Values estimated by a neural network for known or invented materials (not first-principles results)

Q: What does ML-r2SCAN+rVV10 give for a-Ge30Te52S18 (at.%) (remark: a learned potential made the glass)?
A: The Young modulus is 21 GPa.